Task: estimate the ML-DFT (r2SCAN) result for caesium cadmium nitrite (No. 1) (remark: without LO-TO splitting).
Answer: highest Γ-point phonon frequency 1441 1/cm

Task: estimate the ML-r²SCANh result for SbB3O6 (C2) (remark: without LO-TO splitting).
Answer: highest Γ-point phonon frequency 1482 1/cm

Task: estimate the ML-r²SCANh result for MgBeSi2As4 (No. 82) (remark: without LO-TO splitting).
Answer: highest Γ-point phonon frequency 470 1/cm

Task: estimate the ML-DFT (r2SCAN) result for MgHgS2 (No. 115) (remark: without LO-TO splitting).
Answer: highest Γ-point phonon frequency 332 1/cm

Task: estimate the ML-DFT (r2SCAN) result for Sm3Cu4Ge4 (Immm) (remark: without LO-TO splitting).
Answer: highest Γ-point phonon frequency 249 1/cm

Q: What does ML-r²SCAN+rVV10 give for BaCaZnP2 (Cmc21) (remark: without LO-TO splitting)?
A: The highest Γ-point phonon frequency is 310 1/cm.

Q: What does ML-DFT (r2SCAN) give for Ta6Ni16Ge7 (Fm-3m) (remark: without LO-TO splitting)?
A: The highest Γ-point phonon frequency is 340 1/cm.

Q: What does ML-DFT (r2SCAN) give for Cr5O8 (No. 186) (remark: without LO-TO splitting)?
A: The highest Γ-point phonon frequency is 719 1/cm.

Q: What does ML-DFT (r2SCAN) give for SrHfNp2Sn3O14 (No. 2) (remark: without LO-TO splitting)?
A: The highest Γ-point phonon frequency is 762 1/cm.

Task: estimate the ML-r²SCAN+rVV10 result for Cs2PbCl6 (Fm-3m) (remark: without LO-TO splitting).
Answer: highest Γ-point phonon frequency 272 1/cm

Task: estimate the ML-r²SCAN+U result for V2Ni2As2S10O3 (P-1) (remark: without LO-TO splitting).
Answer: highest Γ-point phonon frequency 813 1/cm

Task: estimate the ML-DFT (r2SCAN) result for Sr2WO5 (No. 29) (remark: without LO-TO splitting).
Answer: highest Γ-point phonon frequency 885 1/cm

Task: estimate the ML-r²SCAN+U result for manganese(IV) carbonate (No. 14) (remark: without LO-TO splitting).
Answer: highest Γ-point phonon frequency 1534 1/cm

Task: estimate the ML-r²SCAN+rVV10 result for KMnP (No. 129) (remark: without LO-TO splitting).
Answer: highest Γ-point phonon frequency 298 1/cm

Task: estimate the ML-DFT (r2SCAN) result for CaPbO2 (No. 15) (remark: without LO-TO splitting).
Answer: highest Γ-point phonon frequency 469 1/cm

Q: What does ML-r²SCAN+rVV10 give for Ta3Hg2At2F17 (Pmn21) (remark: without LO-TO splitting)?
A: The highest Γ-point phonon frequency is 721 1/cm.

Q: What does ML-DFT (r2SCAN) give for ScSbO3 (No. 139) (remark: without LO-TO splitting)?
A: The highest Γ-point phonon frequency is 705 1/cm.

Q: What does ML-DFT (r2SCAN) give for MnFe6Zr5 (No. 156) (remark: without LO-TO splitting)?
A: The highest Γ-point phonon frequency is 285 1/cm.

Q: What does ML-r²SCAN+U+rVV10 give for Rb6Mo2RuBr18 (No. 137) (remark: without LO-TO splitting)?
A: The highest Γ-point phonon frequency is 263 1/cm.

Task: estimate the ML-DFT (r2SCAN) result for SrCuAsWO7 (No. 2) (remark: without LO-TO splitting).
Answer: highest Γ-point phonon frequency 877 1/cm

Q: What does ML-DFT (r2SCAN) give for Ca2MgP2 (No. 36) (remark: without LO-TO splitting)?
A: The highest Γ-point phonon frequency is 350 1/cm.

Task: estimate the ML-PBEsol+U result for Ca2V3O8 (No. 12) (remark: without LO-TO splitting).
Answer: highest Γ-point phonon frequency 714 1/cm

Q: What does ML-r²SCAN+rVV10 give for Hg2CdSeS2 (No. 36) (remark: without LO-TO splitting)?
A: The highest Γ-point phonon frequency is 285 1/cm.

Q: What does ML-DFT (r2SCAN) give for Ru2Sn3 (I4/mmm) (remark: without LO-TO splitting)?
A: The highest Γ-point phonon frequency is 237 1/cm.